Estimated by a model fitted to DFT

Compound	Theory	Remark	Ideal work of separation [J m⁻²]
YH2 (110) on Ni3Sn4 (001)	surrogate r²SCAN+rVV10	-	1.78
NiB (111) on KAuO2 (001)	surrogate r²SCAN+rVV10	this method failed a lab check: work of separation	0.45
Tb (10-10) on HfB2 (11-20)	surrogate r²SCAN+rVV10	-	4.11
WB (001) on AlP (110)	surrogate r²SCAN+rVV10	this method failed a lab check: work of separation	1.78